compound, symmetry, system, theory, remark, result
(110) tetragonal Ba2AuSn surface, P4/mmm, -, ML-RPBE, -, N adsorption energy (RPBE) 0.66 eV
CdIn4As4S, R3m, "As vacancy, in the growth that favours it most", ML-r2SCAN+rVV10 with HSE06 band edges, further charges may be stable, defect formation energy with EF halfway between the VBM and CBM 1.52 eV
monoclinic CsLaHf2O6, P21/m, -, ML-HSE, -, predicted band gap 5.38 eV
Ca2YMoO6, P21/c, -, ML-r2SCAN+U, -, hole mass 5.6 mₑ
(001) orthorhombic ThBi4O8 surface, Pnma, -, ML-r²SCAN, -, surface energy γ 0.34 J m⁻²
InGaP2 (001) [zincblende (100)] with a Mo3Ga (110) overlayer, -, -, ML-r2SCAN+rVV10, this method failed a lab check, work per unit area to separate the interface into two free surfaces 3.60 J m⁻²
"junction between BaTi0.5Ge0.5O3 and Y0.5Bi0.5Sc0.25In0.75O3, pseudomorphic on PbZr0.75Sn0.25O3(001)", -, -, an ML model of a dielectric-dependent hybrid+SOC, this method failed a lab check, conduction band offset Ec(Y0.5Bi0.5Sc0.25In0.75O3) − Ec(BaTi0.5Ge0.5O3) 0.95 eV
Y2Ge2TeSeS6, P-1, -, ML-r²SCAN, -, heat of formation -1.11 eV atom⁻¹
monoclinic SrYGaGeO6, Pc, -, ML-r²SCAN, -, hole mass 3.17 mₑ
amorphous Sb31Ga12Te47Se10, -, -, ML-r2SCAN+rVV10, a learned potential made the glass, formation energy per atom -0.12 eV atom⁻¹
(11-23) rhombohedral Zn2Co17 surface, R-3m, -, ML-r²SCAN, -, surface energy γ 2.29 J m⁻²
tetragonal CrPd7Pt7Rh, I4, -, ML-r²SCAN, -, heat of formation -0.07 eV atom⁻¹
cubic Gd2Mn2O7, Fd-3m, "O vacancy hopping, ion charge: -2, path: the easiest", ML-r2SCAN+U on a learned potential's paths, -, diffusion barrier 0.80 eV
trigonal KAgCrBr6, P312, -, ML-HSE, -, predicted band gap 0.04 eV
orthorhombic BaBi12SbIr3Rh, Cmce, "Ba vacancy hopping, path: the easiest", ML-r2SCAN+rVV10 on a learned potential's paths, -, diffusion barrier 2.91 eV
cubic ScZrCuSi2, F-43m, -, ML-r²SCAN, -, ωp 2.55 eV
MgAl2SnN4, Pmn21, at 300 K, ML-r²SCAN, -, lattice thermal conductivity without isotope scattering 64 W/(m·K)
tetragonal Zr13AlNi10, I422, -, ML-GGA-PBEsol, -, G 33.9 GPa
rhombohedral FrNaCl2, R-3m, -, ML-r2SCAN+rVV10, -, heat of formation -2.15 eV atom⁻¹
NaBiO3 (0001) on AgAlS2 (101), -, -, ML-r2SCAN+rVV10 with HSE06 band edges, -, valence band offset Ev(NaBiO3) − Ev(AgAlS2) -1.71 eV
"junction between β-Al0.75Ga1.25O3 and β-AlGaO3, pseudomorphic on β-Al0.25Ga1.75O3(001)", -, -, an ML model of a dielectric-dependent hybrid+SOC, this method failed a lab check, valence band offset Ev(β-Al0.75Ga1.25O3) − Ev(β-AlGaO3) 0.06 eV
cubic Y7MgMnFe2B4, Pn-3m, -, ML-r²SCAN, -, predicted band gap 0.00 eV
Pt (001) on CaTiO3 (100) (orthorhombic perovskite structure), -, -, ML-r2SCAN+rVV10 with HSE06 band edges, -, electron Schottky barrier 0.71 eV
"junction between GaSb and In0.875Al0.125As0.875P0.125, pseudomorphic on InP(001)", -, -, ML-HSE06+SOC, this method failed a lab check, conduction band offset Ec(In0.875Al0.125As0.875P0.125) − Ec(GaSb) -0.81 eV